Rough figures, taken from calculations and perturbed at random

approximate HSE06 predicts that C on O's site next to Y on Al's site in α-Al2O3 (remark: the host may rearrange around C_O–Y_Al(+2)) has a pair binding energy at total charge +2 of 0.47 eV.
approximate HSE06 gives the V_C-V_C complex in beta-SiC a +2/+1 ionization level above the VBM of 1.38 eV.
approximate HSE06 predicts that As in place of one Ga atom paired with an In_Ga substitution in zinc-blende GaAs has a binding energy associated with As_Ga(+2) + In_Ga(0) → As_Ga–In_Ga(+2) of 0.02 eV.
approximate HSE06 predicts that indium in place of one gallium atom paired with a silicon atom occupying a gallium site in wurtzite GaN has a charge-neutral pair binding energy of 0.03 eV.
approximate r2SCAN gives B interstitial in Au (space group Fm-3m) (fcc) a migration energy (in all three dimensions) of 0.39 eV.
approximate r2SCAN gives S migration by the vacancy mechanism in GaP (space group F-43m) (zinc-blende, on P's site, paired with a vacancy of P, charge -2) an energy barrier for diffusion (excluding formation) (in all three dimensions) of 3.1 eV.
approximate HSE06 gives Mg in place of one B atom beside Al in place of one B atom in bulk hexagonal BN (remark: Al_B–Mg_B(+1) has rearranged away from the named sites) an energy gain upon Al_B(0) + Mg_B(+1) → Al_B–Mg_B(+1) of 0.22 eV.
approximate HSE06 gives Y on Hf's site next to interstitial H in Hf0.5Zr0.5O2 in hafnia's polar orthorhombic form, with Hf and Zr in alternate (001) planes a transition level for 0/-2 relative to the VBM of 3.82 eV.
approximate HSE06 predicts that substitutional C on the Si sublattice in beta-Si3N4 (remark: C_Si(-4) can rearrange into a lower defect; some electrons of C_Si(-4) may be the host's own; C_Si(-4) may not be converged) has a -2/-4 level, VBM-referenced of 5.59 eV.
approximate HSE06 predicts that Mg on Hf's site next to Ta on Hf's site in HfO2 (space group Pca21) (remark: the host may rearrange around Mg_Hf–Ta_Hf(+1); the host may rearrange around Mg_Hf(0)) has a binding energy associated with Mg_Hf(0) + Ta_Hf(+1) → Mg_Hf–Ta_Hf(+1) of 0.79 eV.
approximate HSE06 predicts that the nearest-neighbour pair of one Ge atom in place of a host Al atom and Li occupying one Al site in wurtzite AlN (space group P63mc) (remark: at or just beyond a band edge in HSE06) has a transition level above valence band (-1/-3) of 6.06 eV.
approximate HSE06 predicts that Li on Zn's site next to interstitial Li in wurtzite ZnO (remark: a level of Li_Zn(0) may be missing; Li_Zn probably holds its hole too weakly here) has a neutral complex dissociation energy of 3.54 eV.
approximate HSE06 gives interstitial P in charge state +5 in garnet Y3Al5O12 a migration barrier (in all three dimensions) of 3.06 eV.
approximate HSE06 gives the C_Si-C_Si complex in silicon a binding energy of the neutral pair of -1.28 eV.
approximate HSE06 gives Co migration by the interstitial mechanism in TiO2 (space group I41/amd) (anatase, charge +3, unpaired electrons: 2) a long-range migration barrier (in all three dimensions) of 1.34 eV.
approximate HSE06 predicts that interstitial Br, q = -1 in hafnon, HfSiO4 (remark: In r2SCAN a form with the displaced host atom further from the guest, or the host further rearranged, lies up to 1.1 eV below the lowest compact form) has a long-range migration barrier (along [0 0 1]) of 0.5 eV.
approximate HSE06 gives P replacing a C atom in C (space group Fd-3m) a thermodynamic +1/0 level above the valence band of 4.92 eV.
approximate HSE06 gives a complex of Ti at a Ga site and an extra, interstitial O atom in beta-Ga2O3 (space group C2/m) a binding energy (positive if they attract) (Ti_Ga(+1) + O_i(+1) → Ti_Ga–O_i(+2)) of -0.32 eV.
approximate HSE06 gives Y occupying one La site and N occupying one O site side by side in hexagonal La2O3 (remark: the host may rearrange around N_O–Y_La(+2); the host may rearrange around N_O(+2)) an energy gain upon N_O(+2) + Y_La(0) → N_O–Y_La(+2) of 0.13 eV.
approximate HSE06 gives N occupying one O site with the N_O substitutional defect as its nearest neighbour in cuprite Cu2O an energy gain upon N_O(-1) + N_O(-1) → N_O–N_O(-2) of -0.53 eV.
approximate HSE06 gives Si_Zn with a neighbouring V_Zn in the 0 charge state in ZnS (zinc-blende) a migration energy (in all three dimensions) of 2.28 eV.
approximate HSE06 gives a vacancy of Si next to interstitial O in zinc-blende SiGe (space group F-43m) (an ordered alloy) (remark: v_Si–O_i(0) can rearrange into a lower defect; v_Si–O_i(-1) can rearrange into a lower defect) a 0/-1 charge-state transition energy above the VBM of 1.21 eV.
approximate r2SCAN gives migration of interstitial In in WS2 (space group P63/mmc) (bulk 2H, charge +1) (remark: r2SCAN's barrier changed by -0.28 eV from the smaller supercell to the larger, so it may not be converged in the cell's size) a migration barrier (within the (0 0 1) plane) of 1.43 eV.
approximate DFT (r2SCAN) predicts that vanadium interstitial migration in CaF<sub>2</sub> (space group Fm-3m) (fluorite-type, q = +2, unpaired electrons: 3) (remark: r2SCAN's barrier changed by -0.35 eV from the smaller supercell to the larger, so it may not be converged in the cell's size) has a three-dimensional migration energy of 2.69 eV.
approximate HSE06 predicts that a complex of Y occupying one Sn site and a single F atom replacing O at nearest-neighbour separation in romarchite (SnO) (remark: F_O–Y_Sn(+2) has rearranged away from the named sites) has a binding energy of the +2 complex of 0.38 eV.
approximate HSE06 gives an empty Be lattice site paired with the H_i defect at nearest-neighbour distance in wurtzite BeO a stabilization energy of the pair in v_Be(-1) + H_i(+1) → v_Be–H_i(0) of 2.91 eV.
approximate HSE06 gives a nearest-neighbor pair of Mg on the Zr site and Ga in place of one Zr atom in baddeleyite (ZrO2) (remark: the host may rearrange around Ga_Zr–Mg_Zr(0); the host may rearrange around Ga_Zr–Mg_Zr(-1)) a 0/-1 level, VBM-referenced of 0.71 eV.
approximate HSE06 predicts that carbon substituting for oxygen in rutile SnO2 has a +2/-1 level, VBM-referenced of 2.83 eV.
approximate HSE06 predicts that F on O's site next to N on O's site in rutile GeO2 (space group P42/mnm) (remark: F_O–N_O(+4) may not be converged) has a +4/+1 level, VBM-referenced of 0.08 eV.
approximate HSE06 gives C migration by the interstitial mechanism in Sc2O3 (space group Ia-3) (bixbyite, charge -2) a migration barrier (in all three dimensions) of 2.2 eV.
approximate HSE06 gives substitutional N on the O sublattice next to Sn replacing a Si atom in alpha-quartz SiO2 a neutral binding energy of 0.91 eV.